Values estimated by a neural network for known or invented materials:

* CsMoO(BrO4)F (P4/nmm): ML-r2SCAN+U bulk modulus under hydrostatic loading 25 GPa
* Sr2Sc2O5 (P4/mmm): ML-HSE06 predicted fundamental gap including spin–orbit effects 3.51 eV
* orthorhombic LaInO3(100) deposited on tetragonal CdSiAs2(110): ML-r2SCAN+rVV10 shortest interfacial contact distance 1.68 Å
* SrCuZn(PO4)2 (P-1): ML-r2SCAN+U largest magnetic moment from the spin density integrated over an atomic sphere 0.73 Bohr magnetons